| Formula | Method | Remark | Static dielectric constant ε0 |
|---|---|---|---|
| amorphous Ge–As–Se (28 at.% Ge, 4 at.% As and 68 at.% Se) | ML-r2SCAN meta-GGA | a learned potential made the glass | 8.1 |
| amorphous Si-Al-O-N (cation ratio Si:Al = 90:10, N/(N+O) = 0.56) | ML-r2SCAN meta-GGA | a learned potential made the glass | 6.89 |
| amorphous Ni50Nb50 oxide | ML-r2SCAN meta-GGA | a learned potential made the glass | 19.0 |
| amorphous Ge–Te–Se (23 at.% Ge, 18 at.% Te and 59 at.% Se) | ML-r2SCAN meta-GGA | a learned potential made the glass | 10.5 |